Machine-learning estimates, not calculations

Compound, Space group, Case, Theory, Result
monoclinic hafnium oxide, No. 14, N–Ni complex (N_i–Ni_i), ML-predicted DFT-HSE06, pair binding energy for N_i⁰ + Ni_i⁺ → (N_i–Ni_i)⁺ (isolated defects minus complex) 0.96 eV
gallium nitride, -, O–Cu complex (O_N–Cu_i), ML-estimated DFT-HSE06, pair binding energy for neutral defects (isolated defects minus complex) 1.18 eV